Machine-learning estimates for materials that may not exist:

ML-r2SCAN run on Ga4NiRu3 (space group Pmmm) finished: absorptive part of the interband relative permittivity at 5 eV = 6.0
ML-r2SCAN+rVV10 run on AsSc2Se3Y6 (space group C2/m) finished: absorptive part of the interband relative permittivity at 5 eV = 6.9
ML-r2SCAN run on InPdZnZr (space group P4/mmm) finished: absorptive part of the interband relative permittivity at 5 eV = 12
ML-r2SCAN run on AlNiRhZr (space group F-43m) finished: absorptive part of the interband relative permittivity at 5 eV = 13
ML-r2SCAN+rVV10 run on Dy2Sb5 (space group P2_1/m) finished: absorptive part of the interband relative permittivity at 5 eV = 9
ML-r2SCAN run on PrAlZn (space group P-62m) finished: absorptive part of the interband relative permittivity at 5 eV = 7.0
ML-r2SCAN run on Sc2PtGa (space group P21/m) finished: absorptive part of the interband relative permittivity at 5 eV = 10
ML-r2SCAN run on CdOsSc2 (space group Fm-3m) finished: absorptive part of the interband relative permittivity at 5 eV = 10
ML-r2SCAN run on Ba6Sr3Al4In2Ir21 (space group I-4) finished: absorptive part of the interband relative permittivity at 5 eV = 6.1
ML-r2SCAN run on Ga6C (space group P4/mmm) finished: absorptive part of the interband relative permittivity at 5 eV = 5.3
ML-r2SCAN run on Ba2InIr2Y3 (space group Cm) finished: absorptive part of the interband relative permittivity at 5 eV = 5.4
ML-r2SCAN run on AgAuBa (space group P-6m2) finished: absorptive part of the interband relative permittivity at 5 eV = 4.7
ML-r2SCAN run on SrPt8Y4 (space group P3m1) finished: absorptive part of the interband relative permittivity at 5 eV = 7.0
ML-r2SCAN+U run on AgCaCu6O24V8 (space group R-3) finished: absorptive part of the interband relative permittivity at 5 eV = 6.1
ML-r2SCAN run on AgCo2S4 (space group Fd-3m) finished: absorptive part of the interband relative permittivity at 5 eV = 4.6
ML-r2SCAN run on Ca3Cu2Y2 (space group C2/m) finished: absorptive part of the interband relative permittivity at 5 eV = 3.7